Output of a DFT surrogate

We ran ML-r2SCAN on NH4LiCl3 (P-4m2, tetragonal) and found that its predicted E_gap is 5.0 eV.
When amorphous Si0.941N0.059:H (49 at.% H, 2.156 g/cm3) is calculated with ML-r²SCAN+rVV10 (remark: a learned potential made the glass), the formation energy per atom is 0.2 eV atom⁻¹.
We ran ML-r²SCAN+rVV10 on the (211) surface of Ba4CaY4S11 (Fm-3m) (from the bulk band edges) and found that its E_vac − E_VBM is 5.1 eV.
We ran ML-r2SCAN on NbZr2Au8 (C2/m, monoclinic) and found that its plasma frequency ω_p is 2.9 eV.